A fitted model's guesses for known or invented materials (not simulated directly).

Within ML-r2SCAN+rVV10 with HSE06 band edges, the SnF4(001) [I4/mmm]/BP(110) [F-43m] heterojunction is found to have a valence offset (film less substrate) of -4.59 eV.
Within ML-r2SCAN+rVV10 with HSE06 band edges, the Ba2ZrO4(001) [I4/mmm]/Zn3P2(001) [P42/nmc] heterojunction is found to have a valence offset (film less substrate) of -3.30 eV.
Within ML-r2SCAN+rVV10 with HSE06 band edges, the KNiF3(100) [Pm-3m]/PbSe(100) [Fm-3m] heterojunction is found to have a valence offset (film less substrate) of -3.16 eV.
the GaAs(100) [F-43m]/Ta3N5(001) [Cmcm] heterojunction was studied in ML-r2SCAN+rVV10 with HSE06 band edges, where its valence offset (film less substrate) equals 1.64 eV.
Within ML-r2SCAN+rVV10 with HSE06 band edges, the ThOS(001) [P4/nmm]/InP(110) [F-43m] heterojunction is found to have a valence offset (film less substrate) of -1.20 eV.
the KCl(100) [Fm-3m]/CaMoO4(001) [I41/a] heterojunction was studied in ML-r2SCAN+rVV10 with HSE06 band edges, where its valence offset (film less substrate) equals 0.33 eV.
Within ML-r2SCAN+rVV10 with HSE06 band edges, P-3m1 ZrS2(0001) on C2/m Gd3SbS3(100) (remark: 4f levels left out) is found to have a valence offset (film less substrate) of -1.51 eV.
the HgCdTe2(100) [P-4m2] [zincblende (110)]/SnNb2O6(100) [C2/c] heterojunction was studied in ML-r2SCAN+rVV10 with HSE06 band edges, where its valence offset (film less substrate) equals 0.75 eV.
Within ML-r2SCAN+rVV10 with HSE06 band edges, the LiI(100) [Fm-3m]/BaS(100) [Fm-3m] heterojunction, fit 2 is found to have a valence offset (film less substrate) of -0.23 eV.
the PdS2(001) [Pbca]/BaTiO3(100) [Amm2] heterojunction was studied in ML-r2SCAN+rVV10 with HSE06 band edges, where its valence offset (film less substrate) equals 1.64 eV.
Within ML-r2SCAN+rVV10 with HSE06 band edges, the SiS2(010) [Ibam]/BaTiO3(11-20) [R3m] heterojunction is found to have a valence offset (film less substrate) of -0.04 eV.
Within ML-r2SCAN+rVV10 with HSE06 band edges, the KAlF4(001) [P4/mbm]/Rb2PtS2(011) [Immm] heterojunction, fit 2 is found to have a valence offset (film less substrate) of -5.73 eV.
Within ML-r2SCAN+rVV10 with HSE06 band edges, the BP(100) [F-43m]/HfSe2(0001) [P-3m1] heterojunction is found to have a valence offset (film less substrate) of 0.02 eV.
Within ML-r2SCAN+rVV10 with HSE06 band edges, the InSbS3(001) [Pnma]/SrCN2(01-12) [R-3m] heterojunction is found to have a valence offset (film less substrate) of -0.47 eV.
the CaTiO3(100) [Pnma]/InP(110) [F-43m] heterojunction was studied in ML-r2SCAN+rVV10 with HSE06 band edges, where its valence offset (film less substrate) equals -3.07 eV.
Within ML-r2SCAN+rVV10 with HSE06 band edges, P-3m1 MgO2H2(0001) on Pnma MoO3(100) is found to have a valence offset (film less substrate) of 2.15 eV.
the Zn3P2(100) [P42/nmc]/CsPbF3(100) [Pm-3m] heterojunction was studied in ML-r2SCAN+rVV10 with HSE06 band edges, where its valence offset (film less substrate) equals 1.08 eV.
Within ML-r2SCAN+rVV10 with HSE06 band edges, F-43m BAs(110) on Pna21 CdP2(110), fit 2 is found to have a valence offset (film less substrate) of 0.61 eV.
the CsCuO(010) [Cmcm]/GeS(100) [Pnma] heterojunction was studied in ML-r2SCAN+rVV10 with HSE06 band edges, where its valence offset (film less substrate) equals 1.00 eV.
Within ML-r2SCAN+rVV10 with HSE06 band edges, I-4 BAsO4(100) on P3121 GaPO4(10-12) is found to have a valence offset (film less substrate) of -0.62 eV.
I4/m CsAgO(110) on P-31m PbSb2O6(10-11) was studied in ML-r2SCAN+rVV10 with HSE06 band edges, where its valence offset (film less substrate) equals 0.94 eV.
the RbErS2(0001) [R-3m]/BaZrO3(110) [Pm-3m] heterojunction was studied in ML-r2SCAN+rVV10 with HSE06 band edges (remark: 4f levels left out), where its valence offset (film less substrate) equals 3.95 eV.
Within ML-r2SCAN+rVV10 with HSE06 band edges, the CaS(100) [Fm-3m]/MgGa2Se4(110) [Fd-3m] heterojunction is found to have a valence offset (film less substrate) of 0.23 eV.
the BaHfN2(001) [P4/nmm]/CaF2(110) [Fm-3m] heterojunction, fit 2 was studied in ML-r2SCAN+rVV10 with HSE06 band edges, where its valence offset (film less substrate) equals 5.69 eV.
Within ML-r2SCAN+rVV10 with HSE06 band edges, the TlInSe2(211) [I4/mcm]/LaAlO3(100) [Pm-3m] heterojunction, fit 3 is found to have a valence offset (film less substrate) of 2.45 eV.
the MgCl2(0001) [P-3m1]/PbF2(111) [Fm-3m] heterojunction was studied in ML-r2SCAN+rVV10 with HSE06 band edges, where its valence offset (film less substrate) equals -1.60 eV.
R-3m RbSmO2(0001) on R-3 MnTiO3(0001) was studied in ML-r2SCAN+rVV10 with HSE06 band edges (remark: 4f levels left out), where its valence offset (film less substrate) equals 0.61 eV.
the ZnS(10-10) [P63mc] [4H polytype]/Cs2TeCl6(111) [Fm-3m] heterojunction was studied in ML-r2SCAN+rVV10 with HSE06 band edges, where its valence offset (film less substrate) equals 1.00 eV.
P63mc AlN(10-10) on C2/c Lu2SiO5(10-1), fit 2 was studied in ML-r2SCAN+rVV10 with HSE06 band edges, where its valence offset (film less substrate) equals 1.38 eV.
the MgSc2S4(110) [Fd-3m]/ZrO2(110) [Fm-3m] heterojunction was studied in ML-r2SCAN+rVV10 with HSE06 band edges, where its valence offset (film less substrate) equals 1.32 eV.
Within ML-r2SCAN+rVV10 with HSE06 band edges, the Rb2O(110) [Fm-3m]/BaTiO3(100) [P4mm] heterojunction is found to have a valence offset (film less substrate) of 0.99 eV.
P-4m2 Ga2AsP(100) [zincblende (110)] on Pbca HfO2(001), fit 2 was studied in ML-r2SCAN+rVV10 with HSE06 band edges, where its valence offset (film less substrate) equals 3.84 eV.